Estimates, from a fitted model

# ML-estimated Young's modulus E [GPa]; ML-estimated formation enthalpy [eV per atom]
TiC0.9603N0.0097 470 -1.0
Mo0.5Ta0.5 230 -0.19
Ga0.8Co6.32W0.8096Mo0.0704 250 -0.05
CaBr2O2 (Ccce) 36 -1.5
Sn3Ti5B 190 -0.58
Zn2.73Al0.1692In0.0108N2 170 -0.24
Al0.3Mn3.7Tb3 80 -0.15
Fe3SnNb3O14 210 -2.3